Surrogate-model predictions

Calculations on a complex of chlorine on the nitrogen site and substitutional hafnium on the gallium sublattice in wurtzite GaN (P63mc) with estimated HSE06 yield an association energy for Cl_N(+2) + Hf_Ga(+1) → Cl_N–Hf_Ga(+3) of -1.14 eV.
Calculations on a single C atom replacing Ga adjacent to a single Mg atom replacing Ga in beta-Ga2O3 (C2/m) with ML-predicted HSE06 yield an equilibrium binding energy at the host's own trapped hole's level of 0.57 eV.